ML estimates for known or invented materials (not first-principles results).

We ran ML-HSE06 on the BaAl2O4 (011) surface [P21/c] (from the bulk band edges) and found that its electron affinity χ is 0.82 eV. When the PrBS3 (100) surface [Pna21] (from the bulk band edges) is calculated with ML-r²SCAN (remark: 4f levels left out), the electron affinity χ is 3.37 eV. We ran ML-HSE06 on the wurtz-stannite Ag2CdSiS4 (110) surface (from the bulk band edges) and found that its electron affinity χ is 3.81 eV. When the (010) face of AcO(NO3) [Pmmn] (from the bulk band edges) is calculated with ML-r²SCAN, the electron affinity χ is 3.88 eV. We ran ML-r²SCAN on the C3H7CdNO6 (100) surface [Pna21] (from the bulk band edges) and found that its electron affinity χ is 1.82 eV. When the AgInSeTe (110) surface [Cc] (from the bulk band edges) is calculated with ML-r2SCAN+rVV10, the electron affinity χ is 4.96 eV. We ran ML-HSE06 on the CaTiN2 (001) surface [I41/amd] (from the bulk band edges) and found that its electron affinity χ is 2.57 eV. When the (101) surface of Ca2ZnMoO6 [I4/m] (from the bulk band edges) is calculated with ML-r²SCAN, the electron affinity χ is 3.17 eV. We ran ML-r²SCAN on the Ba3SnMoRu3F24 (001) surface [Cc] (from the bulk band edges) and found that its electron affinity χ is 6.01 eV. We ran ML-HSE06 on the (010) surface of SrGa2Te4 [Cccm] (from the bulk band edges) and found that its electron affinity χ is 3.16 eV. When the (10-11) surface of SrMg2Sb2 [P-3m1] (from the bulk band edges) is calculated with ML-HSE06, the electron affinity χ is 2.52 eV. We ran ML-r²SCAN on the (10-12) surface of TlTaMo2O8 [P-3m1] (from the bulk band edges) and found that its electron affinity χ is 4.47 eV. When the ZnPdI6 (01-12) surface [R-3] (from the bulk band edges) is calculated with ML-r²SCAN, the electron affinity χ is 5.73 eV. When the Zn2Mn(AsSe4)2 (010) surface [P21/c] (from the bulk band edges) is calculated with ML-HSE06, the electron affinity χ is 4.24 eV. We ran ML-HSE06 on the RhSnS (010) surface [P21/c] (from the bulk band edges) and found that its electron affinity χ is 4.61 eV. We ran ML-HSE06 on the CaEr2Te4 (001) surface [Pnma] (from the bulk band edges) (remark: 4f levels left out) and found that its electron affinity χ is 4.04 eV. We ran ML-HSE06 on the (0001) surface of Sr3(GdO3)2 [R-3c] (from the bulk band edges) and found that its electron affinity χ is -1.01 eV. We ran ML-r2SCAN+rVV10 on the Ca2AlGeP (001) surface [P21/m] (from the bulk band edges) and found that its electron affinity χ is 1.98 eV. We ran ML-r2SCAN+U on the MgV13O18 (010) surface [P1] (from the bulk band edges) and found that its electron affinity χ is 2.86 eV. When the Sn5O2(AsO4)2 (001) surface [P-1] (from the bulk band edges) is calculated with ML-HSE06, the electron affinity χ is 2.55 eV. We ran ML-r²SCAN on the CaCu3O4 (110) surface [Pm-3n] (from the bulk band edges) and found that its electron affinity χ is 4.86 eV. We ran ML-r2SCAN+rVV10 on the Al5MoO9 (0001) surface [P-3] (from the bulk band edges) and found that its electron affinity χ is 1.32 eV. When the Ra3AsN (011) surface [Pnma] (from the bulk band edges) is calculated with ML-r²SCAN, the electron affinity χ is 1.26 eV. When the CuGaSiSe4 (100) surface [I-4] (from the bulk band edges) is calculated with ML-r²SCAN, the electron affinity χ is 4.21 eV. We ran ML-r2SCAN+rVV10 on the AgMg2YTe4 (001) surface [I-42m] (from the bulk band edges) and found that its electron affinity χ is 4.44 eV. When the ordered Zn0.5Cd0.5Te (010) surface [Pmn21] (from the bulk band edges) is calculated with ML-HSE06, the electron affinity χ is 3.77 eV. When the LaCl3 (11-20) surface [P63/m] (from the bulk band edges) is calculated with ML-HSE06, the electron affinity χ is 3.13 eV. We ran ML-r²SCAN on the Ba2(SO4)2·H2O (101) surface [P21/m] (from the bulk band edges) and found that its electron affinity χ is 0.50 eV. We ran ML-r2SCAN+U on the Ra2AgCaF6 (11-20) surface [R-3m] (from the bulk band edges) and found that its electron affinity χ is 2.46 eV. When the (132) surface of Mg2HgS3 [Imm2] (from the bulk band edges) is calculated with ML-HSE06, the electron affinity χ is 4.17 eV. We ran ML-r2SCAN+U on the Ra2MnUO6 (0001) surface [P63mc] (from the bulk band edges) and found that its electron affinity χ is 1.71 eV. When the Sr4GePdS8 (110) surface [Pmc21] (from the bulk band edges) is calculated with ML-r2SCAN+rVV10, the electron affinity χ is 4.62 eV.